Surrogate-model predictions

m-hafnium dioxide, nearest-neighbor Ni_i–Ti_Hf pair by surrogate HSE06 => binding energy of the complex ((Ti_Hf-Ni_i)• formed from Ti_Hf× + Ni_i•, isolated defects minus complex) 0.41 eV
4H-carborundum, nearest-neighbor Mo_C–Mg_Si pair by estimated HSE06 => binding energy of the complex (neutral defects, isolated defects minus complex) 4.71 eV
alpha-Al2O3 [R-3c], Br on O's site next to Y on Al's site by ML-estimated HSE06 => binding energy of the complex ((Br_O-Y_Al)••• formed from Br_O•• + Y_Al•, isolated defects minus complex) 0.44 eV
bixbyite In2O3 [Ia-3], Be on In's site next to interstitial O by estimated HSE06 => binding energy of the complex (Fermi level at the host's own trapped hole's level, isolated defects minus complex) 0.87 eV
hafnium zirconate [Pc, monoclinic], nearest-neighbor Ca_Hf–C_O pair, ordered arrangement of the alloy atoms by ML-HSE06 => binding energy of the complex ((C_O-Ca_Hf)′′ formed from C_O× + Ca_Hf′′, isolated defects minus complex) 0.22 eV
quartz (silicon dioxide) [P3221, trigonal], nearest-neighbor Ca_Si–Al_Si pair by ML-estimated HSE06 => binding energy of the complex ((Al_Si-Ca_Si)′′ formed from Al_Si′ + Ca_Si′, isolated defects minus complex) -0.24 eV
monoclinic ZrO2 [P21/c], Mo on Zr's site next to Si on Zr's site by ML-HSE06 => binding energy of the complex ((Mo_Zr-Si_Zr)′′ formed from Mo_Zr′ + Si_Zr′, isolated defects minus complex) 0.01 eV
diamond cubic Si [Fd-3m], interstitial Cu next to interstitial Na by surrogate HSE06 => binding energy of the complex ((Cu_i-Na_i)•• formed from Cu_i• + Na_i•, isolated defects minus complex) -0.23 eV
β-gallia, nearest-neighbor H_i–Cd_Ga pair by estimated HSE06 => binding energy of the complex ((Cd_Ga-H_i)• formed from Cd_Ga× + H_i•, isolated defects minus complex) 0.34 eV
C [Fd-3m], Cl on C's site next to interstitial C by ML-predicted HSE06 => binding energy of the complex ((Cl_C-C_i)× formed from Cl_C× + C_i×, isolated defects minus complex) 6.18 eV
diamond-cubic Ge [Fd-3m], B on Ge's site next to interstitial Na by ML-estimated HSE06 => binding energy of the complex (neutral defects, isolated defects minus complex) 1.01 eV
gallium(III) nitride, nearest-neighbor Se_N–Ca_Ga pair by estimated HSE06 => binding energy of the complex (neutral defects, isolated defects minus complex) 3.11 eV
indium gallium zinc oxide [P2/m, monoclinic], nearest-neighbor Lu_In–Hf_Ga pair, ordered arrangement of the alloy atoms by ML-HSE06 => binding energy of the complex (Fermi energy at the valence band edge, isolated defects minus complex) 0.09 eV
aluminium nitride, nearest-neighbor Sn_Al–Mg_Al pair by ML-HSE06 => binding energy of the complex ((Mg_Al-Sn_Al)× formed from Mg_Al′ + Sn_Al•, isolated defects minus complex) 0.56 eV
zincblende SiGe, nearest-neighbor H_i–Al_Si pair, ordered arrangement of the alloy atoms by ML-HSE06 => binding energy of the complex ((Al_Si-H_i)× formed from Al_Si′ + H_i•, isolated defects minus complex) 0.69 eV
zinc(II) oxide, nearest-neighbor Y_Zn–Al_Zn pair by ML-estimated HSE06 => binding energy of the complex ((Al_Zn-Y_Zn)•• formed from Al_Zn• + Y_Zn•, isolated defects minus complex) -0.42 eV
cubic scandium(III) oxide [Ia-3, cubic], nearest-neighbor Fe_i–Al_Sc pair by ML-estimated HSE06 => binding energy of the complex (neutral defects, isolated defects minus complex) 0.49 eV